Estimates for ideal, clean interfaces

| Formula | Method | Work of separation per unit area [J/m^2] |
|---|---|---|
| ZrMo2 (111) (Fd-3m) on NdCd (111) (Pm-3m) | ML-r²SCAN+rVV10 | 3.9 |
| LiCl (100) (Fm-3m) on SrBi2O4 (100) (C2/m) | ML-r²SCAN+rVV10 | 0.3 |
| RuB2 (100) (Pmmn) on La2BiO2 (103) (I4/mmm) | ML-r²SCAN+rVV10 | 1.7 |
| W2C (101) (Pbcn) on MnPd (110) (P4/mmm) | ML-r²SCAN+rVV10 | 3.6 |